Estimated by a model fitted to DFT

Q: What does estimated r2SCAN+rVV10 give for P6/mmm YCu5(0001) on Fm-3m TbTe(100)?
A: The work per unit area to separate the interface into two free surfaces is 1.61 J/m2.

Q: What does estimated r2SCAN+rVV10 give for Fm-3m Rh(100) on P63/mmc Nb4AlC3(0001)?
A: The work per unit area to separate the interface into two free surfaces is 6.15 J/m2.

Q: What does estimated r2SCAN+rVV10 give for P-6m2 WN(0001) on Pm-3m LuPd(111)?
A: The work per unit area to separate the interface into two free surfaces is 5.06 J/m2.

Task: estimate the estimated r2SCAN+rVV10 result for Cmc21 Si2N2O(100) on R-3m Ba3P2O8(0001).
Answer: work per unit area to separate the interface into two free surfaces 0.79 J/m2

Q: What does estimated r2SCAN+rVV10 give for Fd-3m NdMg2(100) on P3121 BaZnO2(01-12) (remark: this method failed a lab check: work of separation)?
A: The work per unit area to separate the interface into two free surfaces is 1.85 J/m2.

Task: estimate the estimated r2SCAN+rVV10 result for Fm-3m TaC(100) on Pbca HfO2(010) (remark: this method failed a lab check: work of separation).
Answer: work per unit area to separate the interface into two free surfaces 1.74 J/m2

Task: estimate the estimated r2SCAN+rVV10 result for I4/m Ta4N5(001) on Cmcm VB(010).
Answer: work per unit area to separate the interface into two free surfaces 3.24 J/m2

Q: What does estimated r2SCAN+rVV10 give for Pnma NiGe(001) on R-3c IrF3(10-14) (remark: this method failed a lab check: work of separation)?
A: The work per unit area to separate the interface into two free surfaces is 2.64 J/m2.

Task: estimate the estimated r2SCAN+rVV10 result for Fm-3m Ir(111) on Pm-3m VTc(110).
Answer: work per unit area to separate the interface into two free surfaces 5.93 J/m2

Q: What does estimated r2SCAN+rVV10 give for P63/m Nb3Se4(11-20) on I4/mmm Ba2ZrS4(001) (remark: this method failed a lab check: work of separation)?
A: The work per unit area to separate the interface into two free surfaces is 0.51 J/m2.

Task: estimate the estimated r2SCAN+rVV10 result for F-43m SiC(110) on Pnma ScAlO3(001).
Answer: work per unit area to separate the interface into two free surfaces 3.79 J/m2

Q: What does estimated r2SCAN+rVV10 give for Cmcm TaB(001) on P63/mmc Dy(10-10)?
A: The work per unit area to separate the interface into two free surfaces is 3.3 J/m2.

Q: What does estimated r2SCAN+rVV10 give for Fm-3m RbI(110) on Pnma YFeO3(100)?
A: The work per unit area to separate the interface into two free surfaces is 0.79 J/m2.

Task: estimate the estimated r2SCAN+rVV10 result for Tl(0001)/Nb-terminated NbB2(0001) (aluminium diboride structure) (remark: this method has passed no lab check, and failed one on pairs that react).
Answer: reversible work per unit area to separate the interface into two free surfaces 2.39 J/m2

Q: What does estimated r2SCAN+rVV10 give for Fd-3m ScNi2(110) on I4/mmm In(001)?
A: The work per unit area to separate the interface into two free surfaces is 2.87 J/m2.

Q: What does estimated r2SCAN+rVV10 give for Pmmn Ag3Sn(100) on Pm-3m ScPt(110)?
A: The work per unit area to separate the interface into two free surfaces is 1.99 J/m2.

Q: What does estimated r2SCAN+rVV10 give for I41md NbAs(001) on Pm-3m FeNi3(111)?
A: The work per unit area to separate the interface into two free surfaces is 4.55 J/m2.

Task: estimate the estimated r2SCAN+rVV10 result for Fm-3m Ar(110) on F-43m CuCl(110).
Answer: work per unit area to separate the interface into two free surfaces 0.17 J/m2

Q: What does estimated r2SCAN+rVV10 give for Pmn21 AgCd2GaS4(100) on Fm-3m CaO(100)?
A: The work per unit area to separate the interface into two free surfaces is 0.71 J/m2.

Q: What does estimated r2SCAN+rVV10 give for P4/nmm InBi(001) on Pm-3m SrMnO3(100) (remark: this method failed a lab check: work of separation)?
A: The work per unit area to separate the interface into two free surfaces is 1.06 J/m2.

Q: What does estimated r2SCAN+rVV10 give for Fm-3m Cs2ZrCl6(110) on Pnma Sr3GeO(100)?
A: The work per unit area to separate the interface into two free surfaces is 0.49 J/m2.

Q: What does estimated r2SCAN+rVV10 give for Cmcm Pd3S(001) on P63/mmc Cd(0001)?
A: The work per unit area to separate the interface into two free surfaces is 2.38 J/m2.

Q: What does estimated r2SCAN+rVV10 give for I4/mcm Mo5Si3(101) on Fm-3m Pb(110)?
A: The work per unit area to separate the interface into two free surfaces is 2.09 J/m2.

Task: estimate the estimated r2SCAN+rVV10 result for Fm-3m Pt(111) on Fm-3m ScS(100).
Answer: work per unit area to separate the interface into two free surfaces 3.21 J/m2

Q: What does estimated r2SCAN+rVV10 give for P3121 IrGe4(0001) on Fm-3m LaMg3(111)?
A: The work per unit area to separate the interface into two free surfaces is 2.83 J/m2.

Task: estimate the estimated r2SCAN+rVV10 result for Rh(001) on In2O3(11−20) (corundum structure) (remark: this method failed a lab check: a work of adhesion's change between two substrates).
Answer: reversible work per unit area to separate the interface into two free surfaces 2 J/m2

Q: What does estimated r2SCAN+rVV10 give for Fm-3m Pb(100) on P4132 Nb3Al2C(100)?
A: The work per unit area to separate the interface into two free surfaces is 2.06 J/m2.

Task: estimate the estimated r2SCAN+rVV10 result for Na(110)/MgTiO3(0001) (ilmenite structure) (remark: this method failed a lab check: a work of adhesion's change between two substrates).
Answer: reversible work per unit area to separate the interface into two free surfaces 1.02 J/m2

Task: estimate the estimated r2SCAN+rVV10 result for F-43m BeTe(110) on I41/a SrAu2O4(110).
Answer: work per unit area to separate the interface into two free surfaces 2.19 J/m2

Task: estimate the estimated r2SCAN+rVV10 result for Pm-3m CoGa(110) on P21/c Ba3As14(010) (remark: this method failed a lab check: work of separation).
Answer: work per unit area to separate the interface into two free surfaces 1.34 J/m2

Task: estimate the estimated r2SCAN+rVV10 result for Pm-3m NdZn(110) on Cmcm TaB(001).
Answer: work per unit area to separate the interface into two free surfaces 3.17 J/m2

Task: estimate the estimated r2SCAN+rVV10 result for Pnma BaBr2(001) on I4/mmm La2O2Te(102).
Answer: work per unit area to separate the interface into two free surfaces 0.49 J/m2